Machine-learned estimates follow: all values approximate what the named method would give, and none is a calculation or measurement. Some random noise has been added.

In the case of a Ti interstitial adjacent to a substitutional Nb impurity in α-germanium, the association energy for neutral defects (isolated defects minus complex) from surrogate HSE06 hybrid DFT is 2.2 eV.
Surrogate HSE06 hybrid DFT | a gold–indium defect pair (Au_Si–In_Si) in diamond cubic Si | complex binding energy (positive means attraction) for neutral defects | 0.80 eV
The interstitial-to-cluster binding energy obtained with surrogate HSE06 hybrid DFT for the defect in Ge made by adding sulfur at an interstitial site to the vacancy-dopant cluster P3V (remark: all defects neutral) is 2.1 eV.
Surrogate HSE06 hybrid DFT predicts the binding energy (neutral pair from neutral constituents, energy cost of separating the pair) for the cobalt–zirconium complex (Co_Ge–Zr_i) in zinc-blende Si0.5Ge0.5 (an ordered alloy) to be 2.2 eV.
If you need the total association energy (energy released when the vacancy and all dopants come together, all species neutral) for a cluster of one P and two Ga substituted next to a vacancy in α-germanium, surrogate HSE06 hybrid DFT gives 2.7 eV.
For the complex formed by the tungsten interstitial and yttrium on the silicon site (Wᵢ–Y_{Si}) in zinc blende SiGe (chemically ordered alloy), the E_bind for neutral defects (positive = bound) expected from surrogate HSE06 hybrid DFT is 2.1 eV.
In the case of a Ni–Pt defect pair (Ni(i)–Pt(i)) in Si, the binding energy Eb (neutral defects, energy released on pairing) from surrogate HSE06 hybrid DFT is 1.3 eV.
